Estimates from a network trained on simulations for real and hypothetical materials.

We ran ML-r2SCAN on a LuV gate on SiO2 (remark: a learned potential made the glass; this method failed a lab check) and found that its EWF is 3.24 eV. When LaAuH6 (space group R-3m) is calculated with ML-GW (G0W0 from r2SCAN), the estimated bandgap energy is 2.47 eV. We ran ML-r2SCAN with HSE06 band edges on the point defect Li(Zn) in In2Zn3Al7Ge3As15 (space group Ima2) (remark: further charges may be stable) and found that its ε(0/−) − Ev is 0.06 eV. When melt-quenched amorphous B0.57Si0.43 (2.279 g/cm3) is calculated with ML-r2SCAN+rVV10 (remark: a learned potential made the glass), the formation energy is 0.31 eV/atom. We ran ML-r2SCAN+rVV10 on Zn3InAlSe6 (space group R3) (remark: without LO-TO splitting) and found that its highest phonon wavenumber at q = 0 (without LO–TO splitting) is 359 cm^-1. When the GdSi/AlN(0001) interface is calculated with ML-r2SCAN, the specific interfacial energy is 1.73 J/m². We ran ML-r2SCAN on Sc2Ba2O5 (space group Pm-3) (300 K) and found that its lattice contribution to thermal conductivity in the isotopically pure limit is 2.91 W m⁻¹ K⁻¹. We ran an ML model of a dielectric-dependent hybrid + spin-orbit coupling on the junction between YScO3 and PbHfO3 (substrate: YScO3(001)) (remark: this method failed a lab check) and found that its VBO (YScO3 − PbHfO3) is -0.74 eV. We ran ML-r2SCAN+rVV10 on Cs2C3S4 (space group Fmmm) and found that its average electron effective mass is 1.75 mₑ. When ZnRb2Se2 (space group Ibam) is calculated with ML-HSE06, the estimated bandgap energy is 3.15 eV. When Al2Ga8Mg (space group P-1) is calculated with ML-r2SCAN, the modulus of elasticity in shear is 12.1 GPa. When ZnHCl (space group P-31m) is calculated with ML-r2SCAN+rVV10, the estimated bandgap energy is 4.00 eV. We ran ML-r2SCAN+rVV10 with HSE06 band edges on a P4mm BaTiO3(100)/C2/c VS4(11-1) heterostructure and found that its VBO (BaTiO3 − VS4) is -1.56 eV. We ran ML-HSE06 on RbCa2IO6 (space group Pnnm) and found that its estimated bandgap energy is 4.64 eV. When the point defect Ag(Ga) in Ga4GeSb2Te (space group I-42m) is calculated with an ML model of the study of a defect (r2SCAN, against HSE06's band edges) (remark: further charges may be stable), the defect formation energy at mid-gap under the most favorable growth conditions is 1.38 eV. When a R3m InSe(0001)/R-3m Ca2PI(0001) heterostructure, fit 2 is calculated with ML-r2SCAN+rVV10 with HSE06 band edges, the VBO (InSe − Ca2PI) is -0.06 eV.